Estimates only: a machine-learned model predicted what each named method would give, and no value below is a calculation or measurement. Some random noise has been added.

Checked the surrogate DFT-HSE06 Eb for neutral defects (positive if bound) for the Pt(Al)-Mo(i) complex in theta-aluminum oxide and got about 2.81 eV.
Entry for an interstitial B atom at the IrSn (relaxed from COD 1522618)/Ge (001) interface (remark: an idealized interface): surrogate DFT-r2SCAN interface segregation energy (referenced to the dopant inside the semiconductor, negative if the best interface site attracts it) = -2.7 eV.
In this work, the interstitial trapping energy (energy before capture minus energy after, neutral charge states throughout) for the complex formed when the Pt_i defect joins the CV cluster in germanium (Ge) at the surrogate DFT-HSE06 level is 4.0 eV.
Turning to the Li_Sn-Ti_Sn associate in rutile tin(IV) oxide, the surrogate DFT-HSE06 binding energy of the complex for neutral defects (energy cost of separating the pair) amounts to 0.8 eV.
Question: For the Hf_i defect where ErBi (relaxed from COD 1539423) meets Si (111) (remark: an idealized interface), what is the segregation energy in surrogate DFT-r2SCAN? Answer: -2.5 eV.
Entry for a Se substitutional on O neighboring a Co interstitial in ceria (CeO$_{2}$): surrogate DFT-HSE06 binding energy for neutral pair from neutral constituents (isolated defects minus complex) = 0.2 eV.
Here the segregation energy (final minus initial energy as the dopant leaves the semiconductor interior for the best interface site) for vanadium at an interstitial site at the junction of BeAu (relaxed from COD 1510595) and Si (001) (remark: an idealized interface) is given by surrogate DFT-r2SCAN as -1.7 eV.
For the film-substrate work of separation (including relaxation, with the impurity remaining on the surface where it is more stable) for K (110) on TiAl-terminated antiperovskite-type Ti3AlC (001) with C at a dose of 2.9e14 cm^-2 where the two meet (remark: this method has passed no lab check, and failed one on pairs that react), the surrogate r2SCAN+rVV10 value is 0.7 J/m^2.
In the case of the Sc interstitial at the boundary between Si (110) and a film of GdSi (remark: an idealized interface), the interfacial segregation energy from surrogate DFT-r2SCAN is -1.81 eV.
As for an extra Fe atom between lattice sites at the interface that Si (111) forms with YGe (remark: an idealized interface), the interfacial dopant segregation energy with surrogate DFT-r2SCAN comes out at -1.50 eV.
Note that the surrogate DFT-r2SCAN segregation energy (minimum dopant energy over interface sites minus its energy within the semiconductor) for In occupying one Ge site sitting between the Mo3Si (A15) film and the Ge (001) surface (remark: an idealized interface) is -1.05 eV.
Q: What is the surrogate DFT-HSE06 pairing energy (energy cost of separating the pair) for neutral defects for the Se–Ge complex (Se_Si–Ge_Si) in Si? A: 0.5 eV.
For the interfacial work of separation for AgMg (110) bonded to TiSi-terminated Mn5Si3-type Ti5Si3 (10-11) with 8.2 atoms/nm² of P in between (remark: this method has passed no lab check, and failed one on pairs that react), the surrogate r2SCAN+rVV10 value is 1.5 J/m^2.
The film-substrate work of separation (including relaxation, with the impurity remaining on the surface where it is more stable) for V-terminated A15-type V3Si (001) coated with W (110), with Ti impurities at 9.2e14 cm⁻² at the boundary (remark: not checked against measurements), according to surrogate DFT-r2SCAN, is 5.3 J/m^2.
Entry for Cr (110) on fluorite-type CaF2 (111) with C at 6.9 atoms per nm² trapped beneath the film (remark: this method failed a lab check: a work of adhesion's change between two substrates): surrogate r2SCAN+rVV10 relaxed adhesion energy (work per area to split the interface, minimized over which surface keeps the impurity) = 0.5 J/m^2.
